Q: What does ML-DFT (r2SCAN) give for Ca2NiWO6 in I-42m?
A: The estimated Eg is 2.50 eV.

Task: estimate the ML-r2SCAN+rVV10 result for PaS4Sc in C2/m, no. 12.
Answer: direction-averaged phonon thermal conductivity of the isotopically pure crystal at 300 K from the Boltzmann transport equation with r2SCAN 8.0 W/m·K

Q: What does ML-hybrid DFT (HSE06) give for the B(Si) defect in FeRuSiTi in F-43m, no. 216 (remark: further charges may be stable)?
A: The (1−/0) CTL above the VBM is 0.00 eV.

Q: What does ML-DFT (r2SCAN) give for Au7Ce2Hg7Nd2 in Cmm2, no. 35?
A: The plasma frequency is 2.94 eV.